Throughout this document, values are a machine-learned model's estimates of what the named functional would produce, not calculations or measurements. Some random noise has been added.

According to surrogate r2SCAN+rVV10, the relaxed work of separation for Cr(110) on baddeleyite-type HfO2(-111) with 12.6 O atoms per square nanometre where the two meet (remark: this method failed a lab check: a work of adhesion's change between two substrates) equals 1.06 J/m².
For the nearest-neighbour configuration of a single Cr interstitial and an extra Nb atom between lattice sites in Si (remark: all defects neutral), surrogate HSE06 gives the defect-pair binding energy as 0.72 eV.
The value we adopt for the surrogate HSE06 neutral-pair binding energy (positive when the pair is more stable than its separate neutral parts) of the 1NN complex of an interstitial Na atom with the Cl interstitial in InP (F-43m) is 1.39 eV.
In this work, the neutral-interstitial binding energy for Al at an interstitial site added to the C2V complex in Si at the surrogate HSE06 level is 6.2 eV.
According to surrogate r2SCAN+rVV10, the relaxed work of separation (cost per unit area of detaching the film, with the impurity on the more favourable face) for a layer of W(110) on a substrate of AlF3(01-12) (rhombohedral trifluoride structure) with B at an areal density of 4.2 nm^-2 sandwiched between them (remark: this method failed a lab check: a work of adhesion's change between two substrates) equals 0.4 J/m².
With the surrogate HSE06 functional, the pair binding energy for the Au-on-Ti substitution and the Mn_i defect in adjacent positions in the SrTiO3 lattice (remark: all defects neutral) works out to about 5.2 eV.
Within surrogate HSE06, the vacancy-dopant cluster binding energy (amount by which the neutral cluster lies below all its isolated neutral parts) for the SeZn2V cluster in germanium comes to 4.4 eV.
For a vacancy decorated with one Si and one N on adjacent substitutional sites in germanium, surrogate HSE06 gives the total neutral-cluster binding energy as 1.5 eV.
With the surrogate HSE06 functional, the pair stabilization energy (energy saved by combining two neutral defects into a neutral complex) for the vanadium interstitial next to one F atom in place of a host C atom in diamond works out to 8.2 eV.
